Within ML-r2SCAN meta-GGA, Cs2Cd3S4 (Ibam, #72) (remark: without LO-TO splitting) is found to have a highest phonon wavenumber at q = 0 (without LO–TO splitting) of 307 cm⁻¹. Within ML-r2SCAN+rVV10 with HSE06 band edges, Fm-3m Pt(100) on Cmcm InI(010) (remark: this method failed a lab check) is found to have a barrier height ΦBn of 0.71 eV. the dinickel boride(001) surface (I4/mcm, #140) was studied in ML-BEEF-vdW, on RPBE's structures, where its N adsorption energy (BEEF-vdW) equals -0.48 eV. Ag2ScGaSe4 (I-4, #82) was studied in ML-r2SCAN and r2SCAN+rVV10, where its high-frequency dielectric constant ε∞ equals 6.80. Within ML-r2SCAN meta-GGA, the Ca6CSb2(110) surface (Fm-3m, #225) is found to have a γ_surf of 0.67 J/m^2. Within ML-r2SCAN meta-GGA, crystalline Hf3TaC4 on amorphous Al2O3 with 4.5 O/nm² between them (remark: a learned potential made the glass; this method failed a lab check) is found to have a gate electrode EWF of 3.73 eV. Sr6Zn2N (P21/c) was studied in ML-DFT (PBEsol), where its resistivity ρ at 300 K equals 91 uOhm cm. Within ML-r2SCAN meta-GGA, Ca2CuZnO2Se2 (P3m1) is found to have a plasma frequency of 1.99 eV. La on Ba's site in BaLaF5 (C2/c) was studied in ML-r2SCAN with HSE06 band edges (remark: further charges may be stable), where its E(1+/0) - E_VBM equals 7.96 eV. bilayer MnSb2Te4 was studied in ML-r2SCAN+rVV10 (remark: this method failed a lab check), where its reversible work of separation per unit interface area equals 0.314 J/m^2. Within ML-r2SCAN+rVV10, an AgMg(110)/Pt2Si(101) (ThH2 structure) stack (remark: this method failed a lab check) is found to have an interfacial cleavage energy of 2.49 J/m^2. Within ML-r2SCAN meta-GGA, Nb2Sb2Se5O5 (P-4m2) is found to have a static dielectric constant κ of 22.3. Within ML-r2SCAN+rVV10, SrPaUS6 (P-31c, #163) is found to have a hole effective mass of 7.3 m_0. Within ML-r2SCAN+rVV10, the single-layer MoSSe (Se side down)/Sn(101) interface is found to have an unrelaxed work of separation W_sep of 0.39 J/m^2. the Ir7Ge4B3(11-20) surface (P63/m, #176) was studied in ML-r2SCAN meta-GGA, where its γ_surf equals 1.59 J/m^2. In0.6875Ga0.3125As/In0.0625Al0.5Ga0.4375As0.375Sb0.625, pseudomorphic on InP(001) was studied in ML-HSE06 + SOC (remark: this method failed a lab check), where its barrier height for holes going from In0.6875Ga0.3125As to In0.0625Al0.5Ga0.4375As0.375Sb0.625 equals -0.30 eV. the Sb3Se2(01-15) surface (R-3m, #166) was studied in ML-vdW-DF-cx, where its workfunction equals 4.56 eV. a-SrPbTaOx (Sr:Pb:Ta = 82:11:7) was studied in ML-r2SCAN+rVV10 (remark: a learned potential made the glass), where its density equals 5.35 g/cm³. Ta4B5 (I4/m, #87) was studied in ML-r2SCAN meta-GGA, where its resistivity ρ at 300 K equals 14.2 uOhm cm. Rb8(N3)7(OH) (Pmm2, #25) was studied in ML-HSE06 hybrid DFT, where its predicted band gap equals 4.64 eV. MgIr2Zn6 (Aem2, #39) was studied in ML-r2SCAN meta-GGA, where its predicted band gap equals 0.00 eV. Within ML-HSE06 + SOC, In0.875Ga0.125As/AlAs0.5Sb0.5 on InP(001) (remark: this method failed a lab check) is found to have a barrier height for holes going from In0.875Ga0.125As to AlAs0.5Sb0.5 of 0.14 eV. amorphous indium tin gallium oxide (In0.65Sn0.25Ga0.1O1.625) was studied in ML-r2SCAN meta-GGA (remark: a learned potential made the glass), where its ε(0) equals 15.5. Within ML-r2SCAN+rVV10, a-Ga0.44Sn0.42Zn0.14Ox (remark: a learned potential made the glass) is found to have a density of 6.00 g/cm³.